Approximate values from a learned model for materials that may not exist.

formula	symmetry	method	result
tetragonal Ag5YF8	I-4, tetragonal	ML-r2SCAN	valence-band hole effective mass within the ab plane 7.5 m_e
tetragonal MgIr7As2	I4/mmm, tetragonal	ML-r2SCAN	Re εr at 633 nm wavelength -6.8